However they are worded, all statements below give machine-learned estimates of the named method's results, not calculations or measurements. Some random noise has been added.

In the case of the Sc_i defect at the interface between LaSi and Ge (100) (remark: an idealized interface), the bulk-to-interface transfer energy (dopant energy at the best interface site minus that in the semiconductor) from surrogate r2SCAN is -2.4 eV.
Note on interstitial vanadium at the interface between Pd$_2$Si (Fe2P type) and Ge (111) (remark: an idealized interface): interfacial dopant segregation energy with surrogate r2SCAN is -2.8 eV.
The predicted segregation energy (best interface site versus semiconductor bulk, negative values favour pile-up) for an interstitial vanadium atom at the interface of a-Dy$_2$O$_3$ on SiGe (100) (remark: an idealized interface; a learned potential made the glass), using surrogate r2SCAN, is -6.0 eV.
The short answer is that the surrogate r2SCAN segregation energy (final minus initial energy as the dopant leaves the semiconductor interior for the best interface site) for substitutional C on the Si site at an interface site in the Re/Si (111) stack (remark: an idealized interface) is -0.91 eV.
With surrogate r2SCAN, the interface segregation energy (referenced to the dopant inside the semiconductor, negative if the best interface site attracts it) for one As atom in place of a host Si atom at an interface site in the Mo$_3$Ge/Si (110) stack (remark: an idealized interface) is -1.00 eV.
With the surrogate r2SCAN functional, the interface segregation energy for Ge on a host lattice site sitting between the Sc$_5$Sn$_3$ (relaxed from COD 8104090) film and the Si (100) surface (remark: an idealized interface) works out to about -0.24 eV.
The table lists the surrogate r2SCAN segregation energy (negative when the best interface site is more stable than a site inside the semiconductor) for the O_i defect located at the Ge (111)/MoAl$_5$ boundary (remark: an idealized interface) as about -2.34 eV.
